{"formula": "amorphous Si52Y43Al5 oxynitride with 40% N", "xc": "ML-r2SCAN meta-GGA", "remark": "a learned potential made the glass", "formation energy [eV atom⁻¹]": -2.5}
{"formula": "Zr10Al35Ga15Ir4Ru6", "sg": "No. 157", "xc": "ML-r2SCAN meta-GGA", "enthalpy of formation [eV atom⁻¹]": -0.6}
{"formula": "Ag(111)/BaO-terminated BaZrO3(001) (cubic perovskite structure) interface", "xc": "ML-r2SCAN+rVV10", "remark": "this method failed a lab check", "work of separation [J/m^2]": 0.6}
{"formula": "CaMg3", "sg": "Fm-3m", "xc": "ML-r2SCAN meta-GGA", "remark": "without LO-TO splitting", "highest Γ-point phonon frequency [cm-1]": 239}
{"formula": "potassium trifluoromagnesate", "sg": "No. 221", "case": "substitutional Sc impurity at the Mg site, at the defect's most favorable μ limit", "xc": "ML-r2SCAN with HSE06 band edges", "remark": "further charges may be stable", "E_form (EF at midgap) [eV]": -2.0}
{"formula": "Ca2PdMg4Ga3", "sg": "No. 115", "xc": "ML-r2SCAN meta-GGA", "enthalpy of formation [eV atom⁻¹]": -0.4}
{"formula": "amorphous tantalum tellurium bismuth silicon oxide (Ta0.63Te0.19Bi0.11Si0.07O2.26)", "xc": "ML-r2SCAN with HSE06's shift", "remark": "a learned potential made the glass; this method failed a lab check", "estimated Tauc gap energy ET [eV]": 4.3}
{"formula": "Mn2Pd5Au5", "sg": "No. 12", "xc": "ML-r2SCAN+rVV10", "incompressibility [GPa]": 168}
{"formula": "cation-ordered wurtzite Zn3WN4", "case": "substitutional P impurity at the N site", "xc": "ML-HSE06 hybrid DFT", "remark": "further charges may be stable", "(+/0) thermodynamic transition level above the valence band edge [eV]": 0.6}
{"formula": "VNi15Si4", "sg": "No. 123", "xc": "ML-r2SCAN meta-GGA", "incompressibility [GPa]": 240}
{"formula": "Er3Pt2Ge4", "sg": "No. 12", "xc": "ML-r2SCAN meta-GGA", "free-carrier plasma frequency [eV]": 3.3}
{"formula": "amorphous Sb74Mg26 oxynitride with 37% N", "xc": "an ML model of a learned potential", "ρ_mass [g/cm^3]": 4.8}
{"formula": "K2Sc2Ga2O7", "sg": "No. 37", "xc": "ML-r2SCAN meta-GGA", "hole effective mass [m_0]": 5}
{"formula": "Ni2PtF6", "sg": "No. 136", "xc": "ML-r2SCAN+U and HSE06", "εs": 5.0}
{"formula": "Ca2CrO4", "sg": "No. 14", "xc": "ML-r2SCAN+U", "hole effective mass [m_0]": 10}
{"formula": "ZnAg4Sb2", "sg": "No. 166", "xc": "ML-HSE06 hybrid DFT", "estimated Eg [eV]": 0.0}
{"formula": "Sr5Ta4B6O24", "sg": "P-3m1", "case": "(10-11) surface, from the bulk band edges", "xc": "ML-r2SCAN meta-GGA", "VBM depth below vacuum [eV]": 6.8}
{"formula": "trimanganese silicide", "sg": "No. 194", "xc": "ML-r2SCAN meta-GGA", "orientation-averaged linear expansion coefficient α(300 K) [ppm/K]": 14}
{"formula": "VSbSe4", "sg": "F-43m", "xc": "ML-HSE06 hybrid DFT", "estimated Eg [eV]": 0.4}
{"formula": "Li2Ga3SbO8", "sg": "No. 166", "case": "substitutional C impurity at the O site", "xc": "ML-HSE06 hybrid DFT", "remark": "further charges may be stable", "(+/0) thermodynamic transition level above the valence band edge [eV]": 2.9}
{"formula": "Sr4Ru5Si4O22", "sg": "No. 12", "xc": "ML-r2SCANh", "enthalpy of formation [eV atom⁻¹]": -2.3}
{"formula": "C7H12N12O4S", "sg": "No. 2", "case": "(010)-oriented surface, from the bulk band edges", "xc": "ML-r2SCAN meta-GGA", "VBM depth below vacuum [eV]": 6.2}
{"formula": "MnIn2Rh2", "sg": "No. 229", "xc": "ML-r2SCAN meta-GGA", "enthalpy of formation [eV atom⁻¹]": -0.4}
{"formula": "β-Ga1.25Al0.75O3/β-Al0.5In0.25Ga1.25O3 interface, (−201) orientation, at the in-plane lattice constant of β-Al0.75Ga1.25O3", "xc": "an ML model of a dielectric-dependent hybrid with spin–orbit coupling", "remark": "this method failed a lab check", "valence band offset ΔEv (positive if lower in β-Al0.5In0.25Ga1.25O3) [eV]": -0.3}
{"formula": "amorphous AlSiBON (16.5 at.% Al, 13.7 at.% Si, 10.1 at.% B, 44.1 at.% O and 15.5 at.% N)", "xc": "ML-r2SCAN+rVV10", "remark": "a learned potential made the glass", "mass density ρm [g/cm^3]": 2.6}
{"formula": "B1 cerium monophosphide", "case": "(331)-oriented surface", "xc": "ML-RPBE", "E_ads of OH (RPBE) [eV]": -1.5}
{"formula": "Sr2CrPt4Ga3", "sg": "No. 115", "xc": "ML-r2SCAN meta-GGA", "estimated Eg [eV]": 0.0}
{"formula": "Hg(PF6)F", "sg": "No. 2", "case": "(01-1)-oriented surface, from the bulk band edges", "xc": "ML-r2SCAN meta-GGA", "VBM depth below vacuum [eV]": 9.6}
{"formula": "Sc3MgAg4", "sg": "No. 229", "case": "(310)-oriented surface", "xc": "ML-r2SCAN meta-GGA", "work function Φ [eV]": 3.4}
{"formula": "Ca2CdTaO5F", "sg": "No. 7", "xc": "ML-r2SCAN meta-GGA", "remark": "without LO-TO splitting", "highest Γ-point phonon frequency [cm-1]": 780}
{"formula": "Mg4Ge2TeP4Se", "sg": "No. 12", "xc": "ML-r2SCAN+rVV10", "incompressibility [GPa]": 56}
{"formula": "Ba2Ag8S7", "sg": "No. 31", "xc": "ML-r2SCAN meta-GGA", "orientation-averaged linear expansion coefficient α(300 K) [ppm/K]": 16}